## GaBN2 in P21
ML-DFT (r2SCAN) results
electron effective mass: 0.6 electron masses

## MgCo5 in R32
ML-MS2 results
predicted band gap: 0.0 eV